ML estimates for known or invented materials (not calculations):

[ML-DFT-HSE06] PdIn6Ga2O8 (Fm-3m): electronic permittivity = 6.00
[ML-r2SCAN+rVV10] Cs₂LaSmS₄ (Pmma): mean electron effective mass = 0.57 electron masses
[ML-r2SCAN+rVV10] Ti(0001) on NbB(111) (remark: this method failed a lab check): work of separation = 4.85 J/m²
[ML-r2SCAN with HSE06 band edges] Sc2Pt on AlGaN2(0001) (remark: this method failed a lab check): electron barrier = 1.07 eV
[ML-DFT-r2SCAN] Sr₆In₂P (11-1) (P2₁/c): work function = 2.69 eV
[ML-r2SCAN and r2SCAN+rVV10] Sr₂YScS₅ (P-6): static dielectric constant = 15.9
[ML-DFT-r2SCAN] Y5TiZn4 (P4/mmm): shear modulus = 37.4 GPa
[ML-DFT-r2SCAN] PdAg₂Al₆ (Immm): plasma frequency = 7.59 eV
[ML-DFT-r2SCAN] Sr7Al8Se20 (C2/c): electronic permittivity by r2SCAN = 5.14
[ML-r2SCAN+rVV10] Hf(0001) on V-terminated V₃Si(111) (remark: this method failed a lab check): work of separation = 4.05 J/m²
[ML-DFT-r2SCAN] non-crystalline HfLaAlON (19.3 at.% Hf, 13.1 at.% La, 6.2 at.% Al, 49.1 at.% O and 12.3 at.% N) (remark: a learned potential made the glass): static dielectric constant = 21.1
[ML-DFT-r2SCAN] YB2 on Si(001), with segregated Ge: interface energy = 0.91 J/m²
[ML-DFT-r2SCAN] Ti₃Nb₂GaB₈ (P4₂/nmc): formation energy = -0.90 eV per atom
[ML-DFT-r2SCAN] largely disordered Re3Al on amorphous Al2O3 (remark: a learned potential made the glass; this method failed a lab check): effective work function = 4.27 eV
[ML-r2SCAN with hybrid band edges] a-Hf₀.₅Nb₀.₅O₁.₉₃N₀.₂₁ in contact with 4H-SiC (remark: a learned potential made the glass; this method failed a lab check): electron barrier = -0.25 eV
[ML-DFT-r2SCAN] C₁₆H₆O₈Zn₂ (C2/c), C_H + H_C antisite pair, charge: 0: energy to exchange two nearby atoms = 1.86 eV